Estimated by a model fitted to DFT

## Rh(111)–KCl(001) (rock salt type) interface
ML-predicted r2SCAN+rVV10 results
remark: this method failed a lab check: a work of adhesion's change between two substrates
interfacial work of separation: 0.54 J/m²

## CuAlTe₂(110) (I4̄2d) on a MgF₂(101) (P4₂/mnm) substrate
ML-predicted r2SCAN+rVV10 results
interfacial work of separation: 0.35 J/m²